Machine-learning estimates, not calculations

HfO2, +1 state of the interstitial Bi atom, polar orthorhombic by surrogate r2SCAN → migration barrier 1.53 eV
diamond cubic Si (space group Fd-3m), nearest-neighbour configuration of a single Li interstitial and an interstitial Cr atom by ML-HSE06 → binding energy of the +1 complex 0.34 eV
wurtzite AlN, nearest-neighbor pair of N in place of one Al atom and Mg replacing an Al atom by ML-predicted HSE06 (remark: shallow levels aren't counted) → -1/-2 level, VBM-referenced 3.68 eV
corundum (Al2O3), substitutional W on the Al site with a single Li interstitial as its nearest neighbour by surrogate HSE06 → reaction energy gain for W_Al(+3) + Li_i(+1) → W_Al–Li_i(+4) -1.09 eV
4H-SiC, Sn occupying one Si site adjacent to K occupying one C site by surrogate HSE06 → stabilization energy of the pair in K_C(-2) + Sn_Si(0) → K_C–Sn_Si(-2) 0.42 eV
hexagonal GaN, Be_i-Li_i pair by estimated HSE06 → pair binding energy for a Fermi level at mid-gap -0.76 eV
monoclinic ZrO2, B atom occupying a Zr site paired with Ca substituting for Zr by estimated HSE06 (remark: shallow levels aren't counted) → -1/-3 charge-state transition energy above the VBM 1.89 eV
Hf0.5Zr0.5O2 in hafnia's polar orthorhombic form, with Hf and Zr in alternate (001) planes, Fe on Zr's site next to Zn on Zr's site by estimated HSE06 → pair binding energy at total charge +2 0.29 eV
wurtzite ZnO, nearest-neighbour configuration of Ag substituting for Zn and the Cl interstitial by ML-HSE06 → binding energy (positive if they attract) (Ag_Zn(0) + Cl_i(+1) → Ag_Zn–Cl_i(+1)) 0.49 eV
monoclinic Ga2O3, Ba_Ga-Se_O pair by ML-HSE06 → binding energy for Ba_Ga(-1) + Se_O(+2) → Ba_Ga–Se_O(+1) 1.48 eV